Calculated results with some random noise added

With approximate hybrid DFT (HSE06), we obtain for a vacant gallium site neighboring a sulfur-on-arsenic substitution in CuAu-I ordered InGaAs2 (No. 115) (ordered alloy phase) (remark: S_As–v_Ga(0) may not be converged; v_Ga can rearrange into a lower defect) a binding energy (positive if they attract) (S_As(+1) + v_Ga(-1) → S_As–v_Ga(0)) of 1.01 eV. Calculations on a vacant oxygen site neighboring a carbon-on-silicon substitution in low quartz (silica) with approximate hybrid DFT (HSE06) (remark: C_Si–v_O(+2) may not be converged) yield a binding energy (positive if they attract) (Fermi level at the valence band's top) of 2.7 eV. With approximate hybrid DFT (HSE06), we obtain for Va(Cd)-mediated Ti(Cd) diffusion in zincblende cadmium telluride (neutral charge state) a migration barrier (in all three dimensions) of 1.3 eV. With approximate hybrid DFT (HSE06), we obtain for a vacant oxygen site neighboring a lanthanum-on-hafnium substitution in monoclinic HfZrO4 (HZO) (No. 7) (ordered alloy phase) a binding energy (positive if they attract) (La_Hf(-1) + v_O(-2) → La_Hf–v_O(-3)) of 0.39 eV.